Approximate values from a learned model for real and hypothetical materials (not calculations):

compound	space group	system	method	remark	result
Sr2ZnHfS5	Cmc21	(061) surface, from the bulk band edges	ML-r2SCAN+rVV10	-	ionization potential 6.01 eV
amorphous Sm0.7Be0.3O1.35 on GaN	-	-	ML-r2SCAN with hybrid band edges	a learned potential made the glass; this method failed a lab check; 4f levels left out	conduction band offset (Sm0.7Be0.3O1.35 minus GaN) 1.55 eV